{"formula": "V2Co6CuGe4Rh3", "sg": "Immm", "xc": "ML-r²SCAN", "enthalpy of formation [eV atom⁻¹]": -0.2}
{"formula": "Ge3P3Rb", "sg": "Pnma", "case": "vacancy on the Rb sublattice (VRb)", "xc": "ML-r2SCAN+rVV10 with HSE06 band edges", "remark": "further charges may be stable", "(0/1−) CTL above the VBM [eV]": 0.1}